Na6MnTl2S9 (space group P-1), (001) face, from the bulk band edges
functional: ML-HSE06
E_vac − E_VBM: 5.15 eV

Bi2S3 (space group P-1), (010) face, from the bulk band edges
functional: ML-HSE06
E_vac − E_VBM: 5.91 eV

Mg4GeN4 (space group P21/c), (100) face, from the bulk band edges
functional: ML-r2SCAN
E_vac − E_VBM: 4.55 eV

Fr3CsPa4As8 (space group P-1), (100) face, from the bulk band edges
functional: ML-HSE06
E_vac − E_VBM: 2.81 eV

BaCdBiO3F7 (space group P-1), (010) face, from the bulk band edges
functional: ML-HSE06
E_vac − E_VBM: 8.41 eV

K2B2Se7 (space group R3m), (11-20) surface, from the bulk band edges
functional: ML-r2SCAN+rVV10
E_vac − E_VBM: 4.80 eV

SnPdS2 (space group Cmcm), (110) face, from the bulk band edges
functional: ML-r2SCAN+rVV10
E_vac − E_VBM: 4.91 eV

MgZnBeO3 (space group P61), (11-20) surface, from the bulk band edges
functional: ML-r2SCAN
E_vac − E_VBM: 6.17 eV

SrP2Nb2O9 (space group Cmc21), (110) face, from the bulk band edges
functional: ML-HSE06
E_vac − E_VBM: 5.44 eV

CsMgBr3 (space group P21/c), (110) face, from the bulk band edges
functional: ML-r2SCAN+rVV10
E_vac − E_VBM: 6.61 eV

Li3GaS3 (space group P21/c), (100) surface, from the bulk band edges
functional: ML-HSE06
E_vac − E_VBM: 6.34 eV

PrTeBr (space group P4/nmm), (001) surface, from the bulk band edges
functional: ML-HSE06
remark: 4f levels left out
E_vac − E_VBM: 5.98 eV

LiHg2GaSe4 (space group Pmn21), (110) face, from the bulk band edges
functional: ML-HSE06
E_vac − E_VBM: 6.07 eV

Rb2SnS3 (space group C2/m), (20-1) face, from the bulk band edges
functional: ML-r2SCAN+rVV10
E_vac − E_VBM: 4.81 eV

K2Mn3Br8 (space group C2/m), (11-1) surface, from the bulk band edges
functional: ML-r2SCAN+U
E_vac − E_VBM: 6.43 eV

Li8Be3ZnSn4S16 (space group P21), (100) face, from the bulk band edges
functional: ML-r2SCAN
E_vac − E_VBM: 6.52 eV

Ge4TeS3 (space group Pmn21), (010) face, from the bulk band edges
functional: ML-r2SCAN+rVV10
E_vac − E_VBM: 4.66 eV

Y2Zn2In3AgSe10 (space group I-42m), (102) face, from the bulk band edges
functional: ML-r2SCAN
E_vac − E_VBM: 5.75 eV

Ba2Rh3O8 (space group C2/m), (001) face, from the bulk band edges
functional: ML-r2SCAN
E_vac − E_VBM: 2.69 eV

CuAlO2 (space group R-3m), (11-20) face, from the bulk band edges
functional: ML-HSE06
E_vac − E_VBM: 5.29 eV

YSi3Ag7S4O9 (space group Pm), (120) face, from the bulk band edges
functional: ML-HSE06
E_vac − E_VBM: 6.02 eV

K3CaCr2O8H (space group C2/m), (100) surface, from the bulk band edges
functional: ML-r2SCAN+U
E_vac − E_VBM: 4.73 eV

Si5Se6 (space group F-43m), (110) face, from the bulk band edges
functional: ML-r2SCAN+rVV10
E_vac − E_VBM: 5.55 eV

LiCrO2 (space group R-3m), (10-11) face, from the bulk band edges
functional: ML-r2SCAN+U
E_vac − E_VBM: 4.34 eV

RbRa4Sb3O (space group I4/mcm), (101) face, from the bulk band edges
functional: ML-HSE06
E_vac − E_VBM: 2.85 eV

Mg2AuAlSe4 (space group I-42m), (110) face, from the bulk band edges
functional: ML-HSE06
E_vac − E_VBM: 6.37 eV

MgTiGe3O9 (space group R-3), (10-11) face, from the bulk band edges
functional: ML-HSE06
E_vac − E_VBM: 9.09 eV

Al4GeS4 (space group F-43m), (331) face, from the bulk band edges
functional: ML-HSE06
E_vac − E_VBM: 6.54 eV

Na3BAs2 (space group C2/c), (310) face, from the bulk band edges
functional: ML-r2SCAN+rVV10
E_vac − E_VBM: 3.77 eV

KNaGeAs2 (space group P-1), (2-11) face, from the bulk band edges
functional: ML-r2SCAN+rVV10
E_vac − E_VBM: 3.46 eV

BaZnCr(PO4)2 (space group P21), (001) face, from the bulk band edges
functional: ML-HSE06
E_vac − E_VBM: 4.53 eV

CaGeO2(OH)2 (space group Cc), (010) surface, from the bulk band edges
functional: ML-r2SCAN
E_vac − E_VBM: 7.06 eV